Output of a DFT surrogate (not simulated directly):

- MnSb₄S₇ (space group C2/m, monoclinic): ML-r²SCAN+rVV10 shifted to the HSE06 gap photovoltaic efficiency limit of a 0.5 μm film from direct optical transitions 27.8 %
- Ba4SrH10 (space group R-3m): ML-r²SCAN shifted to the HSE06 gap photovoltaic efficiency limit of a 0.5 μm film from direct optical transitions 1.8 %